Approximate values: calculated results with some random noise added.

At the approximate r²SCAN level, the activation energy of diffusion for W migration by the vacancy mechanism in Ni (Fm-3m, fcc, on Ni's site, paired with a vacancy of Ni) is 2.36 eV.
When Ga migration by the vacancy mechanism in Ru (P63/mmc, hcp, on Ru's site, paired with a vacancy of Ru) is treated with approximate r²SCAN, the activation energy of diffusion is about 4.78 eV.
For a system consisting of the Re–vacancy pair moving on the Mo sublattice in Mo (Im-3m, No. 229, bcc), the approximate r²SCAN activation energy of diffusion is 4.8 eV.
For a system consisting of the Cu–vacancy pair moving on the Rh sublattice in Rh (Fm-3m, No. 225, fcc), the approximate r²SCAN activation energy of diffusion is 3.52 eV.
Based on approximate r²SCAN, the activation energy of diffusion for Zn migration by the vacancy mechanism in Rh (Fm-3m, fcc, on Rh's site, paired with a vacancy of Rh) is estimated at 3.42 eV.
The activation energy of diffusion that approximate r²SCAN assigns to the Zn–vacancy pair moving on the Mo sublattice in Mo (Im-3m, No. 229, bcc) is 4.96 eV.
We report the approximate r²SCAN activation energy of diffusion for the Ga–vacancy pair moving on the Ti sublattice in Ti (P6_3/mmc, No. 194, hcp) as about 3.31 eV.
The approximate r²SCAN number for the activation energy of diffusion of the Sn–vacancy pair moving on the Co sublattice in Co (P6_3/mmc, No. 194, hcp) is about 2.48 eV.
